{"compound": "Ca2P2S6", "space_group": "P21/c", "system": "C on S's site, in the growth that favours it most", "method": "ML-r2SCAN with HSE06 band edges", "remark": "further charges may be stable", "formation energy (EF = Eg/2) [eV]": 3.59}
{"compound": "Tl3F4", "space_group": "R-3m", "system": "thallium on the fluorine site, in the growth environment that most promotes this defect", "method": "ML-r2SCAN with HSE06 band edges", "remark": "further charges may be stable", "formation energy (EF = Eg/2) [eV]": 1.48}
{"compound": "BaHf(BO3)2", "space_group": "R-3c", "system": "zinc-for-boron substitution, in the growth environment that most promotes this defect", "method": "ML-r2SCAN with HSE06 band edges", "remark": "further charges may be stable", "formation energy (EF = Eg/2) [eV]": 0.67}
{"compound": "Cd3TeS2", "space_group": "Fdd2", "system": "indium-for-cadmium substitution, in the growth environment that most promotes this defect", "method": "ML-r2SCAN+rVV10 with HSE06 band edges", "remark": "further charges may be stable", "formation energy (EF = Eg/2) [eV]": -0.36}
{"compound": "ordered Mg0.25Zn0.75O", "space_group": "Cm", "system": "zinc vacancy, in the growth environment that most promotes this defect", "method": "ML-r2SCAN with HSE06 band edges", "remark": "further charges may be stable", "formation energy (EF = Eg/2) [eV]": 3.80}
{"compound": "ordered In0.75Al0.25P", "space_group": "P-43m", "system": "cobalt interstitial defect", "method": "an ML model of the study of a defect (r2SCAN, against HSE06's band edges, with one trapped carrier's self-interaction removed)", "remark": "further charges may be stable", "mid-gap defect formation energy in the most favourable chemical-potential limit [eV]": 2.31}
{"compound": "HgCuCdSiS4", "space_group": "I-4", "system": "phosphorus-for-silicon substitution, in the growth environment that most promotes this defect", "method": "ML-r2SCAN with HSE06 band edges", "remark": "further charges may be stable", "formation energy (EF = Eg/2) [eV]": 0.70}
{"compound": "aluminum phosphate", "space_group": "P2/c", "system": "nitrogen interstitial defect", "method": "an ML model of the study of a defect (r2SCAN, against HSE06's band edges, with one trapped carrier's self-interaction removed)", "remark": "further charges may be stable", "mid-gap defect formation energy in the most favourable chemical-potential limit [eV]": 5.28}